These calculated values have been blurred a little, so none is exact.

The approximate DFT (r2SCAN) number for the migration barrier for 3D diffusion of interstitial Fe (Fe_i) diffusion in cuprite Cu2O (Pn-3m, #224, charge state +1, unpaired electrons: 3) (remark: The search reached its limit of time before it had tried every likely hop, so a lower path is likelier than usual; The lowest form's or the saddle's largest moves, in the smaller cell and then in HSE06, add up to over 0.8 Å, so HSE06's value is less sure) is about 0.3 eV.
The (+1/0) thermodynamic transition level above the valence band edge for substitutional Pt paired with substitutional S in diamond cubic Si (Fd-3m, #227), according to approximate hybrid DFT (HSE06), is 0.8 eV.
The approximate r²SCAN (VASP, relaxed) value of the electron barrier height shift for the Sn dopant occupying Si site 4 in plane 2 of an amorphous Ti0.50Si0.50 contact to Si (2 Ti and 4 Si nearest neighbors, sample 9) is 0.13 eV.
The approximate DFT (r2SCAN) data give the substitutional impurity energy in the bulk of the silicon, referenced to the principal interfacial site for N in place of Ge or Si at the interface of Ge on Si(001) (1.69×10¹⁴ per cm²) (remark: another sort of site lies lower) as about 0.08 eV.
For interstitial Pt (Pt_i) diffusion in bulk 2H-Se2W (P6_3/mmc, #194, charge state 0), approximate DFT (r2SCAN) gives the migration energy barrier E_m parallel to the (0 0 1) plane as 1.20 eV.
For MoSTe/WSi2N4 bilayer, the approximate r²SCAN+rVV10 with HSE06 band edges electron barrier from WSi2N4 into MoSTe is 0.2 eV.
Turning to Bi2Te2S/GeBi2Te4 bilayer (remark: this method failed a lab check: barrier for holes), the approximate r²SCAN+rVV10 with HSE06 band edges hole barrier from GeBi2Te4 into Bi2Te2S amounts to about 0.4 eV.
We report the approximate r²SCAN+rVV10 W_sep for RuAl(110) covered by ErSb(100) as about 2.4 J m⁻².
At the approximate hybrid DFT (HSE06) level, the E_bind (E_F at midgap, positive if bound) for N at the P position paired with O at the P position in zinc-blende InP (F-43m, #216) is 0.10 eV.
For the n-type barrier height of MgF2(100) with an YPd3(100) overlayer (remark: this method failed a lab check: a barrier's change between two metals on one substrate), approximate r²SCAN+rVV10 with HSE06 band edges yields 2.04 eV.
Next is α-Ga2O3(11-20) covered by HfSi (remark: this method failed its lab check), where approximate r²SCAN with HSE06 band edges puts the p-type barrier height at 4.34 eV.
Within approximate hybrid DFT (HSE06), the (0/−1) thermodynamic transition level below the conduction band edge for O at the S position paired with Re at the W position in 2H-S2W (remark: at or just beyond a band edge in HSE06) comes to about -0.31 eV.
Within approximate r²SCAN+rVV10, the ideal work of separation (unrelaxed) for 1L MoSSe (S side down) contacted by Mg(0001) comes to about 0.45 J m⁻².
The E_bind (neutral pair from neutral constituents, positive if bound) obtained with approximate hybrid DFT (HSE06) for Sn at the Hf position paired with a N interstitial defect in monoclinic HfO2 (remark: N_i can rearrange into a lower defect) is 0.29 eV.
When Hf at the Si position paired with a H interstitial defect in low quartz (O2Si) is treated with approximate hybrid DFT (HSE06), the E_bind (neutral pair from neutral constituents, positive if bound) is 0.0 eV.
In approximate hybrid DFT (HSE06), the metastable (0/−1) thermodynamic transition level below the conduction band edge associated with N at the O position paired with N at the O position in monoclinic ordered Hf0.5Zr0.5O2 (Pc, #7, ordered arrangement of the alloy atoms) is 2.27 eV.
The approximate hybrid DFT (HSE06) number for the E_seg (relative to bulk In0.5Ga0.5As) of F as an interstitial at the interface of In0.5Al0.5As on In0.5Ga0.5As(001) (1.44×10¹⁴ per cm²) is -0.7 eV.
